{"formula": "Pd4Cu5Si", "sg": "Cmcm", "xc": "ML-DFT (r2SCAN)", "plasma frequency ω_p [eV]": 4.95}
{"formula": "BaY3Al14Co7", "sg": "P2/c", "xc": "ML-DFT (r2SCAN)", "plasma frequency ω_p [eV]": 2.21}
{"formula": "Hf2Nb2Au", "sg": "I4/mmm", "xc": "ML-DFT (r2SCAN)", "plasma frequency ω_p [eV]": 4.55}
{"formula": "Ti3Rh4Au", "sg": "P-31m", "xc": "ML-DFT (r2SCAN)", "plasma frequency ω_p [eV]": 2.95}